ML estimates for materials that may not exist (not simulated directly).

Calculations on the (11-1) surface of Sr2CaHfZn3S8 (#10) with ML-r²SCAN yield a specific surface energy of 0.5 J/m^2.